{"formula": "CdAlSbTe", "sg": "Pca21", "case": "temperature: 300", "xc": "ML-r²SCAN", "mean κ_lat at 300 K with no phonon–isotope scattering (r2SCAN phonon BTE) [W/(m K)]": 4.9}
{"formula": "FeAl3Si2(001) (Pbcn) contact to PdSe2(001) (Pbca)", "xc": "ML-r2SCAN+rVV10 with HSE06 band edges", "remark": "this method failed a lab check", "n-type Schottky barrier height [eV]": 0.34}
{"formula": "Co2Si(001) (Pnma) contact to BaSrTi2O6(100) (I4mm) [perovskite (110)]", "xc": "ML-r2SCAN+rVV10 with HSE06 band edges", "remark": "this method failed a lab check", "n-type Schottky barrier height [eV]": 0.13}
{"formula": "amorphous Sb45Te32Se23", "xc": "ML-r2SCAN+D3", "remark": "a learned potential made the glass", "energy of formation (E_form) [eV atom⁻¹]": -0.07}